Neural-network predictions for known or invented materials (not simulated directly)

With ML-DFT-HSE06, we obtain for tetragonal Mg6InBi [P4/mmm, No. 123] a predicted band-gap energy of 0.00 eV.
With ML-DFT-r2SCAN, we obtain for rhombohedral Cs3Rb6In11AgAu [R-3c, No. 167] a predicted band-gap energy of 0.65 eV.